Properties predicted by machine learning for possibly hypothetical materials

Formula  Symmetry  Case  Theory  Remark  Result
Na2Al(OH)4Cl  P4/nmm  -  ML-r2SCAN+rVV10  -  static dielectric constant 5.40
Li4FeH6  R-3c  -  ML-r2SCAN meta-GGA  -  hole mass 16.3 m_e
monoclinic Sr2CoTaO6  Cm  -  ML-r2SCAN meta-GGA  -  bulk modulus 166 GPa
monoclinic NaGa2AgSe2S2  Pc  -  ML-r2SCAN+rVV10  -  hole mass 1.17 m_e
amorphous Sn0.31Si0.24P0.25Te0.2  -  -  ML-r2SCAN with HSE06's shift  a learned potential made the glass; this method failed a lab check  predicted Tauc gap 0.45 eV
trigonal GaSnAsO6  P-3m1  temperature: 300  ML-r2SCAN meta-GGA  -  mean lattice thermal conductivity with one isotope of each element at 300 K by the Boltzmann equation in r2SCAN 21.6 W/(m K)
Mg(0001) on Ca-ended CaSnO3(010) (orthorhombic perovskite structure)  -  -  ML-r2SCAN+rVV10 with HSE06 band edges  -  electron barrier 0.01 eV
monoclinic C6H9NO6  Cc  -  ML-GW (G0W0 from r2SCAN)  -  predicted band gap 7.80 eV
CdSe/In0.6875Al0.125Ga0.1875As0.1875P0.8125 heterostructure on a (001) CdTe substrate  -  -  ML-HSE06+SOC  this method failed a lab check  electron barrier from the first layer into the second -0.01 eV
(001) tetragonal GeAs2Se3 surface  P4_12_12  from the bulk band edges  ML-HSE06 hybrid DFT  -  ionization energy 5.61 eV
orthorhombic MgAl2SnO6  Pna2_1  -  ML-r2SCAN meta-GGA  -  predicted band gap 3.88 eV
β-In0.25Ga1.75O3/β-Al1.25Ga0.75O3 on β-AlGaO3(001)  -  -  an ML model of a dielectric-dependent hybrid+SOC  this method failed a lab check  hole barrier from the first layer into the second 0.28 eV